{"compound": "Cu2TaFrCl8", "space_group": "P-1", "method": "ML-r2SCAN+rVV10", "average electron effective mass [m_0]": 4.0}
{"compound": "Fr2Ti4Nb5P5O32", "space_group": "Pc", "method": "ML-r2SCAN+U", "average electron effective mass [m_0]": 6.9}
{"compound": "CsAgZnTe2", "space_group": "I-4m2", "method": "ML-r2SCAN+rVV10", "average electron effective mass [m_0]": 0.194}
{"compound": "PuLi8O6", "space_group": "R-3", "method": "ML-r²SCAN", "average electron effective mass [m_0]": 24.2}
{"compound": "ordered Mg0.1Zn0.5Cd0.4Se", "space_group": "I-4m2", "method": "ML-r2SCAN+rVV10", "average electron effective mass [m_0]": 0.136}
{"compound": "Sn4Na9BrF24", "space_group": "P-1", "method": "ML-r2SCAN+rVV10", "average electron effective mass [m_0]": 0.70}
{"compound": "GaNiF5", "space_group": "P2_12_12_1", "method": "ML-r²SCAN", "average electron effective mass [m_0]": 6.7}
{"compound": "Mg6CoMnO8", "space_group": "P4/mmm", "method": "ML-r2SCAN+U", "average electron effective mass [m_0]": 14.2}
{"compound": "Ca3SeTe2", "space_group": "P-3m1", "method": "ML-r²SCAN", "average electron effective mass [m_0]": 0.38}
{"compound": "ordered K0.25Rb0.25Na0.5BH4", "space_group": "R-3m", "method": "ML-r²SCAN", "average electron effective mass [m_0]": 0.69}
{"compound": "samarium calcium oxoborate", "space_group": "Cm", "method": "ML-r²SCAN", "average electron effective mass [m_0]": 0.69}
{"compound": "Lu2PbF8", "space_group": "C2/m", "method": "ML-r²SCAN", "average electron effective mass [m_0]": 1.32}
{"compound": "Na3Sr4GeSe6", "space_group": "Pbca", "method": "ML-r²SCAN", "average electron effective mass [m_0]": 1.93}
{"compound": "AgK2I3", "space_group": "Pnma", "method": "ML-r2SCAN+rVV10", "average electron effective mass [m_0]": 0.33}
{"compound": "AuNa2Br3", "space_group": "Imm2", "method": "ML-r²SCAN", "average electron effective mass [m_0]": 0.45}
{"compound": "caesium peroxide", "space_group": "Immm", "method": "ML-r²SCAN", "average electron effective mass [m_0]": 0.69}